We note that Rb2AgBiBr6 has an ML-estimated direct gap of 3.1 eV.